Estimates for ideal, clean interfaces

* In (101) covered by Ag2F (01-11): ML-estimated r2SCAN+rVV10 work of separation 1.33 J/m²
* Fm-3m Al(100) on Fm-3m K2Te(111): ML-estimated r2SCAN+rVV10 (remark: this method failed a lab check: work of separation) work of separation 0.27 J/m²